Rough figures, taken from calculations and perturbed at random.

The conduction offset (film less substrate) for C-type Gd2O3(110) covered by C-type Ho2O3(110) (remark: 4f levels left out), according to approximate r²SCAN+rVV10 with HSE06 band edges, is -0.01 eV.
For P4/nmm BaHBr(001) on P-4m2 InGaAs2(100) [zincblende (110)], approximate r²SCAN+rVV10 with HSE06 band edges gives the conduction offset (film less substrate) as 2.5 eV.
We consider rhombohedral B6P(10-11) covered by cubic K2Pt(110), for which the approximate r²SCAN+rVV10 with HSE06 band edges conduction offset (film less substrate) is about -1.07 eV.
The approximate r²SCAN+rVV10 with HSE06 band edges functional places the conduction offset (film less substrate) for trigonal HfSe2(0001) covered by enargite-type Cu3PSe4(010) at about 0.25 eV.
